About these data: all values are estimated by a machine-learned model of the named method and are neither calculated nor measured. Some random noise has been added.

For B at a site normally held by Si at the buried interface of HfGe-covered Si(001) (remark: an idealized interface), the best-site segregation energy expected from estimated r2SCAN is -1.3 eV.
With the estimated r2SCAN functional, the segregation energy (best interface site versus semiconductor bulk, negative values favour pile-up) for N on the Ge sublattice at the junction of Hf3Si2 and Ge(111) (remark: an idealized interface) works out to -4.29 eV.
Evaluating the best-site segregation energy for one N atom in an interstitial position at the junction of Rh2Si and Si(111) (remark: an idealized interface) with estimated r2SCAN gives about -2.1 eV.
According to estimated r2SCAN, the segregation energy (best interface site versus semiconductor bulk, negative values favour pile-up) for Sc2Pt (relaxed from COD 2106085) on Si(111) with a single Sn atom replacing Si at the interface (remark: an idealized interface) equals -0.21 eV.
[estimated r2SCAN] The interface segregation energy (lowest-energy interface site minus semiconductor bulk site) for the LaSn3/SiGe(110) heterointerface hosting Sb substituting for Si (remark: an idealized interface) is about -1.55 eV.
The estimated r2SCAN functional places the segregation energy per dopant atom for Se substituting for Si placed at the Nb3Rh-on-Si(001) interface (remark: an idealized interface) at -1.8 eV.
The estimated r2SCAN segregation energy per atom (most stable interface position minus a position inside the semiconductor) for Ag at an interstitial site placed at the Sb (arsenic type)-on-Si(110) interface (remark: an idealized interface) is -2.43 eV.
For the segregation energy per dopant atom for one S atom in an interstitial position at the buried interface of amorphous Ga0.9Al0.1O1.5-covered Si(001) (remark: an idealized interface; a learned potential made the glass), the estimated r2SCAN value is -2.31 eV.
The segregation energy (best interface site versus semiconductor bulk, negative values favour pile-up) for the Mn_i defect at the junction of NiSb (NiAs type) and Si(001) (remark: an idealized interface), according to estimated r2SCAN, is -2.9 eV.
Our estimated r2SCAN estimate of the dopant segregation energy for Zn occupying one Si site located at the SiGe(110)/TaC boundary (remark: an idealized interface) is about -0.5 eV.
Note on an interface between Ca and Si(001) containing substitutional Te on the Si site (remark: an idealized interface): dopant segregation energy (best interface site relative to the semiconductor interior, negative if the interface is preferred) with estimated r2SCAN is -4.8 eV.
The estimated r2SCAN result for the segregation energy (energy change on moving the dopant from inside the semiconductor to its most stable interface site) of Mo on Si(110) with interstitial Mn at the interface (remark: an idealized interface) is -2.5 eV.
